Estimates, from a fitted model

For each compound: ML-estimated band gap [eV]; ML-estimated shear modulus μ [GPa]; ML-estimated point of fusion [K]; ML-estimated atomic volume [Å³ per atom]
K11Nd2Ru3N3O22 1.77 19.7 1050 15.97
Ba2Na0.54Li0.46Cu3S5 0.63 24.8 1256 20.9
Pr(InSe2)3 0.99 21.9 1255 26.1
Na0.97Li0.03I 5.74 8.7 881 33.7
BaCuErSe3 1.99 27.6 1556 25.3
Cs2LiYH6 3.95 14.3 854 18.05
Sb5ClO7 3.10 20.3 936 17.81
TeAsO4 4.00 27.9 940 14.15